Estimates, from a fitted model

# ML-estimated conductivity effective mass of electrons [m₀]; ML-estimated thermal conductivity [W/(m K)]
strontium carbide (Sr2C) | 0.327, 3.3
aluminum indium arsenide (AlInAs2) | 0.085, 8.0
Cd1.3775Zn0.0725In1.1Sn0.45O4 | 0.196, 3.8
aluminum zinc iron oxide (AlZn3FeO6) | 5.7, 5.2
Rb2FeS2 | 8.2, 1.3